Machine-learning estimates, not calculations

ML-HSE06 gives W_C bound to a nearest-neighbour C vacancy [0] in SiC (4H) a long-range migration barrier of 4.5 eV.